Estimated by a model fitted to DFT

Rh(111) [Fm-3m] on top of WSe2(0001) [P63/mmc] | ML-r²SCAN+rVV10 (remark: this method failed a lab check: work of separation) | work of separation W_sep 1.3 J m-2
LuVO4(100) [I41/amd] on top of KO(110) [Cmce] | ML-r²SCAN+rVV10 | work of separation W_sep 1.1 J m-2
Zr5Al3C(10-10) [P63/mcm] on top of FePt(001) [P4/mmm] | ML-r²SCAN+rVV10 | work of separation W_sep 4.6 J m-2
Fe(110) [Im-3m] on top of ScGe(111) [Cmcm] | ML-r²SCAN+rVV10 | work of separation W_sep 3 J m-2